# Learned estimates of DFT results (not calculations)

Formula & Space group & Case & Method & Result \\
\hline
Ba2AuSb3Ga4 & P-4m2, no. 115 & - & ML-r²SCAN & cohesive energy per atom with spin-orbit coupling (SOC) 3.2 eV/atom \\
Sr2InGaTe11 & P2_12_12, no. 18 & 300 K & ML-r²SCAN+rVV10 & heat-carrier mean free path (median) 7 nm \\